Approximate values from a learned model for real and hypothetical materials (not simulated directly):

ML-r²SCAN predicts that CsK3In9Ga3Pd8 (P6/mmm) has a predicted band-gap energy of 0.00 eV. ML-GGA-PBEsol gives triclinic ThY7BaC3 (P1) a predicted band-gap energy of 0.00 eV. ML-r²SCAN predicts that rhombohedral CaSm2B8O16 (R-3m) (remark: 4f levels left out) has a predicted band-gap energy of 5.81 eV. ML-r²SCAN gives orthorhombic Ga7Cu5Sr (Imm2) a predicted band-gap energy of 0.00 eV. ML-r²SCAN predicts that CaYAuS3 (Cmcm) has a predicted band-gap energy of 1.88 eV. ML-r²SCAN gives triclinic Ga6N (P-1) a predicted band-gap energy of 0.00 eV. ML-r2SCAN+U+rVV10 predicts that K2CoF4 (Pnma) has a predicted band-gap energy of 4.02 eV. ML-r2SCAN+rVV10 predicts that tetragonal ZnLiPSe4 (I-4) has a predicted band-gap energy of 2.10 eV. ML-r²SCAN gives AlSb (P63mc) a predicted band-gap energy of 1.43 eV. ML-r²SCAN predicts that orthorhombic SnPtLa2 (Amm2) has a predicted band-gap energy of 0.00 eV. ML-r²SCAN predicts that trigonal Ta2Li5C14F3 (P321) has a predicted band-gap energy of 0.00 eV. ML-r²SCAN predicts that Ba8CdIr7F48 (R-3) has a predicted band-gap energy of 0.05 eV. ML-r2SCAN+rVV10 gives triclinic NaGeSi2As3 (P-1) a predicted band-gap energy of 1.16 eV. ML-r²SCAN gives orthorhombic Ni2SrGeN (Cmcm) a predicted band-gap energy of 0.00 eV. ML-vdW-DF3-opt2 gives AuAsS (P21/c) a predicted band-gap energy of 0.17 eV. ML-r²SCAN gives monoclinic Ga7Ir4Ca3 (C2/m) a predicted band-gap energy of 0.00 eV.